ML-HSE06+SOC predicts that the In₀.₅Ga₀.₅P/In₀.₂₅Al₀.₇₅P heterojunction, pseudomorphic on In₀.₁₈₇₅Al₀.₈₁₂₅P(001) (remark: this method failed a lab check) has a valence-band offset (In₀.₅Ga₀.₅P minus In₀.₂₅Al₀.₇₅P) of 0.49 eV.

ML-HSE06+SOC gives the MgSe₀.₃₇₅Te₀.₆₂₅/In₀.₆₂₅Ga₀.₃₇₅Sb heterojunction, pseudomorphic on ZnTe(001) (remark: this method failed a lab check) a valence-band offset (MgSe₀.₃₇₅Te₀.₆₂₅ minus In₀.₆₂₅Ga₀.₃₇₅Sb) of -1.73 eV.

ML-HSE06+SOC predicts that InP/In0.25Al0.75As0.6875Sb0.3125 on InP(001) (remark: this method failed a lab check) has a valence-band offset (InP minus In₀.₂₅Al₀.₇₅As₀.₆₈₇₅Sb₀.₃₁₂₅) of -0.47 eV.

ML-HSE06+SOC predicts that In0.3125Ga0.6875As0.75Sb0.25/Al0.9375Ga0.0625As0.25Sb0.75 on InAs(001) (remark: this method failed a lab check) has a valence-band offset (In₀.₃₁₂₅Ga₀.₆₈₇₅As₀.₇₅Sb₀.₂₅ minus Al₀.₉₃₇₅Ga₀.₀₆₂₅As₀.₂₅Sb₀.₇₅) of 0.26 eV.

ML-HSE06+SOC predicts that the In₀.₄₃₇₅Ga₀.₅₆₂₅P/In₀.₃₇₅Al₀.₁₈₇₅Ga₀.₄₃₇₅Sb heterojunction, pseudomorphic on In₀.₁₈₇₅Al₀.₈₁₂₅As(001) (remark: this method failed a lab check) has a valence-band offset (In₀.₄₃₇₅Ga₀.₅₆₂₅P minus In₀.₃₇₅Al₀.₁₈₇₅Ga₀.₄₃₇₅Sb) of -1.41 eV.

ML-HSE06+SOC gives the GaAs₀.₁₂₅Sb₀.₈₇₅/Al₀.₈₁₂₅Ga₀.₁₈₇₅Sb heterojunction, pseudomorphic on ZnTe(001) (remark: this method failed a lab check) a valence-band offset (GaAs₀.₁₂₅Sb₀.₈₇₅ minus Al₀.₈₁₂₅Ga₀.₁₈₇₅Sb) of 0.28 eV.

ML-HSE06+SOC predicts that the GaAs₀.₀₆₂₅P₀.₉₃₇₅/In₀.₁₂₅Al₀.₄₃₇₅Ga₀.₄₃₇₅P heterojunction, pseudomorphic on InP(001) (remark: this method failed a lab check) has a valence-band offset (GaAs₀.₀₆₂₅P₀.₉₃₇₅ minus In₀.₁₂₅Al₀.₄₃₇₅Ga₀.₄₃₇₅P) of 0.31 eV.

ML-HSE06+SOC gives the Al₀.₁₈₇₅Ga₀.₈₁₂₅As/In₀.₁₂₅Ga₀.₈₇₅As heterojunction, pseudomorphic on Ge(110) (remark: this method failed a lab check) a valence-band offset (Al₀.₁₈₇₅Ga₀.₈₁₂₅As minus In₀.₁₂₅Ga₀.₈₇₅As) of -0.18 eV.

ML-HSE06+SOC gives the In₀.₃₇₅Al₀.₄₃₇₅Ga₀.₁₈₇₅Sb/GaP₀.₀₆₂₅Sb₀.₉₃₇₅ heterojunction, pseudomorphic on GaSb(001) (remark: this method failed a lab check) a valence-band offset (In₀.₃₇₅Al₀.₄₃₇₅Ga₀.₁₈₇₅Sb minus GaP₀.₀₆₂₅Sb₀.₉₃₇₅) of -0.05 eV.

ML-HSE06+SOC predicts that the Al₀.₀₆₂₅Ga₀.₉₃₇₅As/GaAs heterojunction, pseudomorphic on In₀.₄₃₇₅Ga₀.₅₆₂₅P(001) (remark: this method failed a lab check) has a valence-band offset (Al₀.₀₆₂₅Ga₀.₉₃₇₅As minus GaAs) of -0.04 eV.

ML-HSE06+SOC predicts that the In₀.₇₅Ga₀.₂₅As/In₀.₃₇₅Al₀.₆₂₅Sb heterojunction, pseudomorphic on GaSb(001) (remark: this method failed a lab check) has a valence-band offset (In₀.₇₅Ga₀.₂₅As minus In₀.₃₇₅Al₀.₆₂₅Sb) of -0.38 eV.

ML-HSE06+SOC gives the In₀.₅₆₂₅Ga₀.₄₃₇₅As₀.₉₃₇₅P₀.₀₆₂₅/Hg₀.₁₈₇₅Zn₀.₁₂₅Cd₀.₂₅Mg₀.₄₃₇₅S₀.₇₅Se₀.₂₅ heterojunction, pseudomorphic on GaAs(001) (remark: this method failed a lab check) a valence-band offset (In₀.₅₆₂₅Ga₀.₄₃₇₅As₀.₉₃₇₅P₀.₀₆₂₅ minus Hg₀.₁₈₇₅Zn₀.₁₂₅Cd₀.₂₅Mg₀.₄₃₇₅S₀.₇₅Se₀.₂₅) of 1.51 eV.

ML-HSE06+SOC predicts that the In₀.₃₇₅Al₀.₆₂₅N/Al₀.₅₆₂₅Ga₀.₄₃₇₅N heterojunction, pseudomorphic on ZnO(0001) (remark: this method failed a lab check) has a valence-band offset (In₀.₃₇₅Al₀.₆₂₅N minus Al₀.₅₆₂₅Ga₀.₄₃₇₅N) of 0.24 eV.

ML-HSE06+SOC gives the Zn₀.₇₅Mg₀.₂₅Se/Zn₀.₈₁₂₅Mg₀.₁₈₇₅S₀.₆₈₇₅Te₀.₃₁₂₅ heterojunction, pseudomorphic on GaAs(001) (remark: this method failed a lab check) a valence-band offset (Zn₀.₇₅Mg₀.₂₅Se minus Zn₀.₈₁₂₅Mg₀.₁₈₇₅S₀.₆₈₇₅Te₀.₃₁₂₅) of -0.46 eV.

ML-HSE06+SOC predicts that the GaN/Mg₀.₂₅Zn₀.₇₅O heterojunction, pseudomorphic on In₀.₁₂₅Ga₀.₈₇₅N(0001) (remark: this method failed a lab check) has a valence-band offset (GaN minus Mg₀.₂₅Zn₀.₇₅O) of 0.20 eV.

ML-HSE06+SOC gives the Al₀.₄₃₇₅Ga₀.₅₆₂₅As₀.₂₅P₀.₇₅/In₀.₁₂₅Ga₀.₈₇₅As₀.₅₆₂₅P₀.₄₃₇₅ heterojunction, pseudomorphic on AlSb(110) (remark: this method failed a lab check) a valence-band offset (Al₀.₄₃₇₅Ga₀.₅₆₂₅As₀.₂₅P₀.₇₅ minus In₀.₁₂₅Ga₀.₈₇₅As₀.₅₆₂₅P₀.₄₃₇₅) of -0.23 eV.

ML-HSE06+SOC gives the Hg₀.₆₂₅Zn₀.₃₇₅S/AlAs₀.₆₂₅P₀.₃₇₅ heterojunction, pseudomorphic on In₀.₅₆₂₅Ga₀.₄₃₇₅P(001) (remark: this method failed a lab check) a valence-band offset (Hg₀.₆₂₅Zn₀.₃₇₅S minus AlAs₀.₆₂₅P₀.₃₇₅) of -0.34 eV.

ML-HSE06+SOC gives CdTe/Hg0.125Cd0.875Te on MgTe(001) (remark: this method failed a lab check) a valence-band offset (CdTe minus Hg₀.₁₂₅Cd₀.₈₇₅Te) of -0.08 eV.

ML-HSE06+SOC gives the In₀.₃₇₅Al₀.₆₂₅P₀.₉₃₇₅Sb₀.₀₆₂₅/In₀.₂₅Al₀.₇₅As heterojunction, pseudomorphic on InP(001) (remark: this method failed a lab check) a valence-band offset (In₀.₃₇₅Al₀.₆₂₅P₀.₉₃₇₅Sb₀.₀₆₂₅ minus In₀.₂₅Al₀.₇₅As) of -0.05 eV.

ML-HSE06+SOC predicts that the Si₀.₇₁₈₇₅Ge₀.₂₈₁₂₅/Si₀.₂₈₁₂₅Ge₀.₇₁₈₇₅ heterojunction, pseudomorphic on Si₀.₁₈₇₅Ge₀.₈₁₂₅(001) (remark: this method failed a lab check) has a valence-band offset (Si₀.₇₁₈₇₅Ge₀.₂₈₁₂₅ minus Si₀.₂₈₁₂₅Ge₀.₇₁₈₇₅) of -0.23 eV.

ML-HSE06+SOC predicts that the Hg₀.₃₇₅Mg₀.₆₂₅S₀.₈₁₂₅Se₀.₁₈₇₅/Al₀.₃₁₂₅Ga₀.₆₈₇₅P₀.₁₂₅Sb₀.₈₇₅ heterojunction, pseudomorphic on CdS(110) (remark: this method failed a lab check) has a valence-band offset (Hg₀.₃₇₅Mg₀.₆₂₅S₀.₈₁₂₅Se₀.₁₈₇₅ minus Al₀.₃₁₂₅Ga₀.₆₈₇₅P₀.₁₂₅Sb₀.₈₇₅) of -1.95 eV.

ML-HSE06+SOC gives Al0.875Ga0.125As/Al0.3125Ga0.6875As on Ge(001) (remark: this method failed a lab check) a valence-band offset (Al₀.₈₇₅Ga₀.₁₂₅As minus Al₀.₃₁₂₅Ga₀.₆₈₇₅As) of -0.34 eV.

ML-HSE06+SOC predicts that the In₀.₈₁₂₅Ga₀.₁₈₇₅As₀.₅₆₂₅P₀.₄₃₇₅/Al₀.₃₁₂₅Ga₀.₆₈₇₅As heterojunction, pseudomorphic on GaAs(001) (remark: this method failed a lab check) has a valence-band offset (In₀.₈₁₂₅Ga₀.₁₈₇₅As₀.₅₆₂₅P₀.₄₃₇₅ minus Al₀.₃₁₂₅Ga₀.₆₈₇₅As) of 0.21 eV.

ML-HSE06+SOC predicts that AlSb/AlAs0.4375Sb0.5625 on InP(001) (remark: this method failed a lab check) has a valence-band offset (AlSb minus AlAs₀.₄₃₇₅Sb₀.₅₆₂₅) of 0.43 eV.